Y0.5La0.5InO3/PbHfO3 heterostructure on SrZr0.75Ti0.25O3(001) | an ML model of a dielectric-dependent hybrid+SOC (remark: this method failed a lab check) | conduction band offset of the second layer with respect to the first layer: -0.89 eV
NiBr2O6 (P-1) | ML-HSE06 | predicted E_gap: 4.58 eV
CdSe0.625S0.375/AlSb0.6875As0.3125 heterostructure on In0.5625Al0.4375As(001) | ML-HSE06+SOC (remark: this method failed a lab check) | valence band offset of the first layer with respect to the second layer: -1.25 eV
amorphous Si0.52Ti0.24La0.24OxNy (N/(N+O) = 0.1) | ML-r2SCAN (remark: a learned potential made the glass) | predicted E_g (with band tails): 2.75 eV
SrLaYHfO6 (P2_1, no. 4), La-site Zr | ML-r2SCAN (remark: further charges may be stable) | (0/+) donor level above the valence band: 4.99 eV
Zn (Fm-3m, no. 225), dilute Te impurity | ML-r2SCAN | solution enthalpy referenced to the pure solute element: 1.21 eV
CaCu2Sn2 (P4/nmm) | ML-r2SCAN | G: 23.3 GPa
Ba2MgV6Te6F24 (Cc), at 300 K | ML-r2SCAN+rVV10 | κ_L (isotopically pure): 0.95 W/m·K
(110) La2Ni5Si4 surface (Fmmm, no. 69) | ML-r2SCAN | surface energy γ: 1.37 J m⁻²
MgSrCa2Se4 (Imma, no. 74) | ML-r2SCAN+rVV10 | bulk modulus: 54 GPa
MgSbO(PO4) (C2/c, no. 15) | ML-r2SCAN+U | bulk modulus: 72 GPa
MgCd2O2Te (Cmc2_1, no. 36) | ML-r2SCAN | electronic part of the relative permittivity at the r²SCAN level: 5.73